Estimates, from a fitted model

For each compound: ML-estimated compression modulus [GPa]; ML-estimated characteristic Debye temperature [K]; ML-estimated melting point [K]; ML-estimated volume per atom [Å³]
VPb: 83 233 1300 19.88
La<sub>7</sub>Nd<sub>2</sub>Zn<sub>2</sub>Co<sub>3</sub>: 40.4 159 836 27.4
Co<sub>0.5</sub>Mg<sub>1.5</sub>GeS<sub>4</sub>: 55 342 1267 20.4
Ba2MgSb2: 31.1 186 1434 36.8
Nd<sub>0.8</sub>Gd<sub>0.2</sub>B<sub>4</sub> (P4/mbm): 175 688 2876 10.71
GdPd<sub>2.7</sub>N<sub>0.3</sub>B<sub>0.44</sub> (Pm-3m): 152 250 1587 15.11
BaBClO<sub>2</sub>: 45.6 274 1307 17.88
Cs9Ag3Hg3SO12: 27.2 143 857 24.2
Y2MgSi2: 79 448 1923 21.6
LiInSi<sub>2</sub>S<sub>6</sub>: 34.5 292 1148 21.4
SrMgO<sub>2</sub> (Pnma): 111 525 2182 13.59
LiBiF7: 18.0 234 515 13.30
titanium(III) oxyfluoride: 125 527 1735 11.23
erbium hafnate pyrochlore: 176 457 2612 12.88
Mo<sub>4</sub>NiN<sub>3</sub>: 313 510 1786 10.95
Gd<sub>2</sub>Pd<sub>2</sub>O<sub>7</sub>: 193 436 1864 12.00
Zn<sub>0.96</sub>Cu<sub>0.03</sub>Hg<sub>0.01</sub>Sr<sub>0.05</sub>C<sub>0.95</sub>O<sub>3</sub>: 121 502 1146 9.80
CsCd0.94Mn0.06Zn2F7: 62 297 1140 15.05
ZnSe<sub>7</sub>Ir<sub>3</sub>: 101 238 1479 20.0
Na<sub>9</sub>LaTe<sub>6</sub>: 24.1 198 1210 31.6
Zn<sub>3</sub>S<sub>9</sub>N<sub>8</sub>: 17.8 235 502 19.27
scandium dioxide: 197 685 2196 10.66
Cr<sub>2</sub>Ga<sub>4</sub>P<sub>2</sub>H<sub>12</sub>O<sub>7</sub>: 30.7 336 714 11.50
Be<sub>0.94</sub>Cd<sub>0.06</sub>P<sub>2</sub>: 83 610 1502 16.34